{"formula": "Tl3La2YS6", "sg": "C2/m", "xc": "ML-r2SCAN+rVV10", "effective hole mass [m_e]": 0.41}
{"formula": "C10H14N2O3", "sg": "P-1", "xc": "ML-r2SCAN+rVV10", "effective hole mass [m_e]": 8.9}